Estimates, from a fitted model

Columns: ML-estimated H_V [GPa]; ML-estimated bulk modulus K [gigapascals]; ML-estimated atomic volume [Å³]
N₂.₂₉Mo₀.₃Ti₀.₂₈₇V₀.₁₂₃O₅ | 2.15 18.7 13.85
Nb₀.₅Co₂.₅ | 5.3 204 12.17
MnSi₂ | 12.1 152 12.21
Al₀.₆Si₀.₄Pt (P2₁3) | 7.8 200 14.42
Al₂GeMn₃Si₃Zr | 9.1 139 14.14
Cd₂Ge | 2.08 59 22.7
CeClNbVW (Im-3m) | 4.70 106 19.93
Br₃O₉Sm | 2.60 37.2 15.37
Nb₀.₇₇V₀.₂₃N | 19.9 307 10.19
Ga₂Ni | 4.44 117 14.82
BaIn₂Se₆Si | 3.08 35.1 27.9
AgBeNdS₃ | 3.03 65 19.57
Mn₂.₆₆Rh₅B₁.₉Al₀.₁ | 6.2 213 12.30
Fe₇Ga | 4.39 141 12.16
Gd₀.₉₄Tb₀.₀₆ | 0.72 37.8 33.0
Re₀.₅₁W₀.₄₉C | 24.2 420 10.22
Sc₀.₇₃₈S₀.₀₈₂Ta₀.₁Al₁.₀₈ | 4.86 99 18.36
FeS₃Te | 2.53 39.5 21.3
Ru₁₉Sn₁₂ | 5.3 176 16.53
Zr₀.₃Nb₀.₇Ga₂ | 4.48 123 16.47
Lu3Fe5O12 | 11.8 163 11.62
CrCu₃S₃ | 2.92 75 16.32
Ge₇W₃ | 7.5 182 15.41
GeCoNi | 4.59 185 11.70